Surrogate-model predictions

ML-estimated HSE06 predicts that a Si–In defect pair (Si_Zr–In_Hf) in monoclinic ordered Hf0.5Zr0.5O2 in Pc, #7 (compositionally ordered alloy) has a pair binding energy (energy cost of separating the pair) for In_Hf⁺ + Si_Zr⁺ ⇌ (In_Hf–Si_Zr)²⁺ of 0.43 eV.
ML-estimated HSE06 gives a La–Ca defect pair (La_B–Ca_B) in h-boron nitride in P63/mmc, #194 a pair binding energy (energy cost of separating the pair) for Fermi level at the conduction band minimum of 0.49 eV.
ML-HSE06 gives Nb on Hf's site next to Ta on Hf's site in HfO2 in Pca21 (remark: shallow levels aren't counted) a trap level Et − Ev (6-/8-) of 6.07 eV.
ML-predicted HSE06 gives Ba migration by the vacancy mechanism in CdTe in F-43m (zinc-blende, on Cd's site, paired with a vacancy of Cd, charge -2) a migration barrier of 1.6 eV.
estimated r²SCAN gives Te migration by the vacancy mechanism in Cu in Fm-3m (fcc, on Cu's site, paired with a vacancy of Cu) a migration barrier of 0.84 eV.
surrogate r²SCAN predicts that vacancy-mediated I diffusion on the O sublattice in zircon-type ZrSiO4 in I41/amd, #141 (charge state +1) has a migration barrier of 4.15 eV.
ML-HSE06 predicts that a Na–Fe defect pair (Na_Ga–Fe_Ga) in monoclinic gallium oxide (remark: shallow levels aren't counted) has a trap level Et − Ev (+/0) of 0.75 eV.
surrogate HSE06 predicts that Li on Ge's site next to P on O's site in rutile GeO2 in P42/mnm has a pair binding energy (energy cost of separating the pair) for Li_Ge⁻ + P_O⁵⁺ ⇌ (Li_Ge–P_O)⁴⁺ of 7.09 eV.
ML-predicted HSE06 predicts that a defect pair of interstitial vanadium and Pd at a substitutional site in diamond cubic silicon in Fd-3m, #227 (remark: shallow levels aren't counted) has a trap level Et − Ev (0/-) of 0.93 eV.
surrogate HSE06 predicts that N on O's site next to W on Zr's site in monoclinic ZrO2 in P21/c (remark: shallow levels aren't counted) has a trap level Et − Ev (4+/+) of 1.24 eV.
estimated HSE06 gives a N–Mg defect pair (N_i–Mg_C) in 3C-silicon carbide in F-43m, #216 (remark: shallow levels aren't counted) a trap level Et − Ev (3+/2+) of 0.16 eV.
estimated HSE06 predicts that an As–Zr defect pair (As_i–Zr_Ga) in CuAu-I ordered In0.5Ga0.5As (compositionally ordered alloy) (remark: shallow levels aren't counted) has a trap level Et − Ev (2+/+) of 0.45 eV.
ML-estimated HSE06 predicts that As on O's site next to B on Si's site in α-quartz SiO2 in P3221 has a pair binding energy (energy cost of separating the pair) for neutral pair from neutral constituents of 3.8 eV.
estimated HSE06 gives a Zr–La defect pair (Zr_Al–La_Al) in wurtzite aluminum nitride (remark: shallow levels aren't counted) a trap level Et − Ev (2+/+) of 0.15 eV.
ML-estimated HSE06 gives Ta on Al's site next to interstitial K in theta-Al2O3 in C2/m (remark: shallow levels aren't counted) a trap level Et − Ev (3+/2+) of 3.53 eV.
ML-predicted r²SCAN predicts that Cu migration by the vacancy mechanism in CaF2 in Fm-3m (fluorite-type, on Ca's site, paired with a vacancy of Ca, charge -1) has a migration barrier of 1.8 eV.
estimated HSE06 gives a Hf–C defect pair (Hf_Zn–C_O) in B4 zinc oxide a pair binding energy (energy cost of separating the pair) for C_O⁻ + Hf_Zn²⁺ + e⁻ ⇌ (C_O–Hf_Zn)⁰ of 1.47 eV.
ML-estimated HSE06 predicts that a Sr–F defect pair (Sr_Ga–F_N) in wurtzite gallium nitride in P63mc, #186 (remark: shallow levels aren't counted) has a trap level Et − Ev (+/-) of 3.04 eV.
ML-estimated HSE06 gives a P–P defect pair (P_Ti–P_O) in antiferrodistortive strontium titanate a pair binding energy (energy cost of separating the pair) for P_O⁷⁺ + P_Ti⁺ ⇌ (P_O–P_Ti)⁸⁺ of 0.86 eV.
surrogate HSE06 gives a Ni–vacancy defect pair (Ni_i–V_Ti) in rutile (titanium dioxide) (remark: shallow levels aren't counted) a trap level Et − Ev (2+/2-) of 0.95 eV.
surrogate HSE06 gives a Na–Cl defect pair (Na_i–Cl_S) in 2H-molybdenum disulfide in P63/mmc, #194 a pair binding energy (energy cost of separating the pair) for neutral pair from neutral constituents of 0.08 eV.
surrogate HSE06 predicts that a C–C defect pair (C_Si–C_Si) in beta-silicon nitride has a pair binding energy (energy cost of separating the pair) for C_Si⁰ + C_Si⁰ ⇌ (C_Si–C_Si)⁰ of 0.48 eV.
ML-HSE06 gives a Ta–F defect pair (Ta_Sc–F_O) in cubic scandium oxide (remark: shallow levels aren't counted) a trap level Et − Ev (0/-) of 5.11 eV.
ML-estimated HSE06 predicts that a vacancy–Br defect pair (V_O–Br_O) in c-indium oxide has a pair binding energy (energy cost of separating the pair) for Fermi level at the conduction band minimum of 0.2 eV.
estimated HSE06 gives a F–C defect pair (F_i–C_i) in cubic C (carbon) in Fd-3m, #227 (remark: shallow levels aren't counted) a trap level Et − Ev (-/2-) of 5.14 eV.
ML-estimated HSE06 predicts that Se on O's site next to interstitial K in ceria (CeO2) in Fm-3m has a pair binding energy (energy cost of separating the pair) for Se_O⁶⁺ + K_i⁺ ⇌ (Se_O–K_i)⁷⁺ of -0.53 eV.
ML-HSE06 predicts that interstitial As diffusion in rock-salt magnesium oxide in Fm-3m, #225 (charge state +5) has a migration barrier of 3.04 eV.
ML-predicted HSE06 gives a C–Bi defect pair (C_Si–Bi_Ge) in zinc-blende Si0.5Ge0.5 (compositionally ordered alloy) (remark: shallow levels aren't counted) a trap level Et − Ev (0/-) of 1.07 eV.
ML-predicted HSE06 predicts that a N–As defect pair (N_i–As_In) in zinc-blende indium phosphide (remark: shallow levels aren't counted) has a trap level Et − Ev (+/0) of 1.1 eV.
ML-estimated HSE06 predicts that F on O's site next to S on O's site in InGaZnO4 in P2/m (an ordered alloy) has a pair binding energy (energy cost of separating the pair) for neutral pair from neutral constituents of 0.17 eV.